Predictions of a model fitted to DFT for known or invented materials (not calculations).

## Ca₃Al₂Si₃O₁₂ (#230), Cr at the Si position (Cr_Si)
ML-r2SCAN with HSE06 band edges results
remark: further charges may be stable
(0/−1) charge transition level above the VBM: 4.29 eV

## schafarzikite-type ZnSb₂O₄, Fe at the Sb position (Fe_Sb)
ML-r2SCAN with HSE06 band edges results
remark: further charges may be stable
(0/−1) charge transition level above the VBM: 2.14 eV

## Mg₆GeO₈ (#225), Cr at the Mg position (Cr_Mg)
ML-DD-RSH-CAM results
remark: further charges may be stable
(0/−1) charge transition level above the VBM: 7.43 eV

## Cu₂MgSnTe₄ (#121), Li at the Sn position (Li_Sn)
ML-r2SCAN+rVV10 with HSE06 band edges results
remark: further charges may be stable
(0/−1) charge transition level above the VBM: 0.10 eV

## MgSnSb2 (Pna21), Sb vacancy
ML-r2SCAN with HSE06 band edges results
remark: further charges may be stable
(0/−1) charge transition level above the VBM: 0.40 eV

## Cu₃VTe₄ (#215), Sb at the Te position (Sb_Te)
ML-r2SCAN+rVV10 with HSE06 band edges results
remark: further charges may be stable
(0/−1) charge transition level above the VBM: 0.10 eV

## Ba(N3)2 (P21/m), interstitial H
ML-hybrid DFT (HSE06) results
remark: further charges may be stable
(0/−1) charge transition level above the VBM: 3.04 eV

## BeAg2SiS4 (#7), silver antisite on the beryllium site
ML-DD-RSH-CAM results
remark: further charges may be stable
(0/−1) charge transition level above the VBM: 0.88 eV